Calculated results with some random noise added

crystal & space group & case & method & remark & result \\
\hline
B4 ZnO & - & single Si atom replacing Zn adjacent to a single F atom replacing O & approximate HSE06 & F_O–Si_Zn(+1) has rearranged away from the named sites; at or just beyond a band edge in HSE06 & transition level below conduction band (+3/+1) 0.27 eV \\
hexagonal BN & - & nearest-neighbour pair of one B atom in place of a host N atom and substitutional Si on the B site & approximate HSE06 & - & position of the +1/0 level above the VBM 1.77 eV \\
HfO2 & Pca21 & substitutional Ti on the Hf site paired with an interstitial H atom at nearest-neighbour distance & approximate HSE06 & - & complex binding energy, Ti_Hf(0) + H_i(+1) → Ti_Hf–H_i(+1) -0.06 eV \\
BeO & P63mc & Mg migration by the vacancy mechanism, wurtzite, on Be's site, paired with a vacancy of Be, charge -2 & approximate r2SCAN & - & migration enthalpy (within the (0 0 1) plane) 1.46 eV \\
zinc-blende GaAs & - & Cu substituting for Ga and substitutional Mg on the Ga site on neighbouring sites & approximate HSE06 & - & binding energy (Fermi level at the valence band's top) 0.24 eV \\
ZrSiO4 & I41/amd & complex of N at an O site and P in place of one Si atom & approximate HSE06 & - & ε(+1/0) referenced to the valence band edge 1.71 eV \\
α-Al2O3 & - & C_Al-Ge_Al pair & approximate HSE06 & C_Al–Ge_Al(-4) can rearrange into a lower defect; C_Al–Ge_Al(-4) has rearranged away from the named sites; the host may rearrange around C_Al–Ge_Al(-4); C_Al–Ge_Al(-4) may not be converged; the host may rearrange around C_Al(-3) & complex binding energy, C_Al(-3) + Ge_Al(-1) → C_Al–Ge_Al(-4) 1.22 eV \\
2H-MoS2 & P63/mmc & P on S's site next to Ta on Mo's site & approximate HSE06 & - & binding energy (positive if they attract) (Fermi level at mid-gap) -0.57 eV \\
β-Ga2O3 & - & nearest-neighbor pair of C in place of one O atom and an Al atom occupying a Ga site & approximate HSE06 & - & fixed-charge binding energy for Al_Ga(0) + C_O(0) → Al_Ga–C_O(0) -0.46 eV \\
rutile SnO2 & - & 1NN complex of an interstitial H atom with a vacancy on the O sublattice & approximate HSE06 & the atom fills the vacancy & energy of the +3/+1 transition above the valence band top 1.78 eV \\
rutile GeO2 & P42/mnm & N on O's site next to N on O's site & approximate HSE06 & - & fixed-charge binding energy (q = 0) 0.23 eV \\
fluorite CaF2 & - & La on Ca's site next to O on F's site & approximate HSE06 & the host may rearrange around La_Ca–O_F(+2) & transition level above valence band (+2/+1) 1.46 eV \\
ZrN & - & Pt(Zr) diffusing via V(Zr), rock-salt & approximate r2SCAN & - & activation energy for migration (in all three dimensions) 3.12 eV \\
4H-SiC & - & one Cl atom in place of a host C atom and Ga at a site normally held by Si side by side & approximate HSE06 & - & fixed-charge binding energy for Cl_C(+2) + Ga_Si(-1) → Cl_C–Ga_Si(+1) 1.61 eV \\
alpha-quartz SiO2 & P3221 & complex of carbon at a silicon site and a tin atom occupying a silicon site & approximate HSE06 & the host may rearrange around C_Si–Sn_Si(-1); the host may rearrange around C_Si–Sn_Si(-2) & transition level above valence band (-1/-2) 5.52 eV \\
Ge & - & substitutional O on the Ge sublattice diffusing with a Ge vacancy in the 0 charge state, diamond-cubic & approximate r2SCAN & At the lowest form or the saddle a carrier is only weakly bound, and spreads over much of the supercell & migration barrier (in all three dimensions) 1.06 eV \\
rock-salt MgO & - & N substituting for O paired with Sc substituting for Mg & approximate HSE06 & - & binding energy of the +1 complex -0.08 eV \\
diamond & - & Ge_C-V_C pair & approximate HSE06 & - & fixed-charge binding energy (q = 0) 6.32 eV \\
hexagonal GaN & - & P on N's site next to interstitial Li & approximate HSE06 & - & binding energy of the neutral pair -0.18 eV \\
zinc-blende BAs & - & Sn_int in the 0 charge state & approximate r2SCAN & - & migration barrier (in all three dimensions) 2.99 eV \\
silicon & - & substitutional Au on the Si sublattice & approximate HSE06 & at or just beyond a band edge in HSE06 & transition level above valence band (-1/-2) 1.25 eV \\
hexagonal La2O3 & - & substitutional Sr on the La site immediately neighbouring the H_i defect & approximate HSE06 & - & fixed-charge binding energy (q = -2) -0.04 eV \\
bixbyite In2O3 & Ia-3 & Hf on In's site next to a vacancy of In & approximate HSE06 & the host may rearrange around Hf_In–v_In(+1) & E_C − ε(+1/-2) 1.18 eV \\
wurtzite AlN & - & lithium atom occupying an aluminum site beside boron substituting for aluminum & approximate HSE06 & the host may rearrange around B_Al–Li_Al(+1) & transition level above valence band (+1/0) 0.51 eV \\